Estimates for ideal, clean interfaces

NdBO3(101) [Pnma]/Zr3GeO8(001) [I-42m] stack
functional: surrogate r2SCAN+rVV10
work of separation: 1.57 J/m²

CoSi2(111) with a La(001) overlayer
functional: surrogate r2SCAN+rVV10
remark: this method has passed no lab check, and failed one on pairs that react
work of separation: 3.34 J/m²

Fm-3m CaO(100) on Immm Na2PtO2(010)
functional: surrogate r2SCAN+rVV10
work of separation: 0.64 J/m²

V2C(111) [Pbcn]/Ag3Sn(001) [Pmmn] stack
functional: surrogate r2SCAN+rVV10
work of separation: 2.77 J/m²

KTbS2(0001) [R-3m]/CaMg2Sb2(0001) [P-3m1] stack
functional: surrogate r2SCAN+rVV10
work of separation: 0.29 J/m²

Co(111) [Fm-3m]/BaAg5(0001) [P6/mmm] stack
functional: surrogate r2SCAN+rVV10
work of separation: 2.39 J/m²

Pd7Se4(100) [P21212]/YIr2(100) [Fd-3m] stack
functional: surrogate r2SCAN+rVV10
work of separation: 3.47 J/m²

BeSiN2(010) [Pna21]/OsSb2(101) [Pnnm] stack
functional: surrogate r2SCAN+rVV10
work of separation: 1.9 J/m²

NbSe3(001) [P21/m]/HfB2(10-11) [P6/mmm] stack
functional: surrogate r2SCAN+rVV10
work of separation: 1.72 J/m²

PtSn2(111) [Fm-3m]/TiN(100) [Fm-3m] stack
functional: surrogate r2SCAN+rVV10
work of separation: 0.91 J/m²

Nb3B4(001) [Immm]/AgGaSe2(110) [I-42d] stack
functional: surrogate r2SCAN+rVV10
remark: this method failed a lab check: work of separation
work of separation: 2.52 J/m²

Pm-3m TaIr3(100) on P63/mmc Ru(10-10)
functional: surrogate r2SCAN+rVV10
work of separation: 6.33 J/m²

Co2Si(100) [Pnma]/SrMg2N2(10-11) [P-3m1] stack
functional: surrogate r2SCAN+rVV10
remark: this method failed a lab check: work of separation
work of separation: 2.44 J/m²

rutile-structured GeO2(100) with a Pt(111) overlayer
functional: surrogate r2SCAN+rVV10
remark: this method failed a lab check: a work of adhesion's change between two substrates
work of separation: 0.51 J/m²

K2PdCl4(001) [P4/mmm]/Ga3PO7(11-20) [R3m] stack
functional: surrogate r2SCAN+rVV10
work of separation: 0.74 J/m²

C2/m CuAl(001) on Pm-3m ThRh3(100)
functional: surrogate r2SCAN+rVV10
work of separation: 5.74 J/m²